Estimated by a model fitted to DFT

{"compound": "I4/mcm Zr2Si(101) on P4/mmm NbRu(110)", "method": "estimated r2SCAN+rVV10", "ideal work of separation [J/m2]": 4.45}
{"compound": "cubic LaMg(110)/orthorhombic SrZnO2(001) interface", "method": "estimated r2SCAN+rVV10", "remark": "this method failed a lab check: work of separation", "ideal work of separation [J/m2]": 1.85}
{"compound": "orthorhombic perovskite-structured SrHfO3(001) covered by Li(110)", "method": "estimated r2SCAN+rVV10", "remark": "this method failed a lab check: a work of adhesion's change between two substrates", "ideal work of separation [J/m2]": 1.2}
{"compound": "tetragonal PaAs2(001)/cubic MgAu(111) interface", "method": "estimated r2SCAN+rVV10", "ideal work of separation [J/m2]": 1.41}
{"compound": "Fm-3m Ir(111) on I4/mmm TiH2(101)", "method": "estimated r2SCAN+rVV10", "ideal work of separation [J/m2]": 3.75}
{"compound": "cubic ScAs(100)/tetragonal WO3(001) interface", "method": "estimated r2SCAN+rVV10", "remark": "this method failed a lab check: work of separation", "ideal work of separation [J/m2]": 1.05}
{"compound": "bcc W(111)/monoclinic In6S7(001) interface", "method": "estimated r2SCAN+rVV10", "remark": "this method failed a lab check: work of separation", "ideal work of separation [J/m2]": 2.63}
{"compound": "Im-3m W(100) on Pnma CuSbS2(001)", "method": "estimated r2SCAN+rVV10", "remark": "this method failed a lab check: work of separation", "ideal work of separation [J/m2]": 3.12}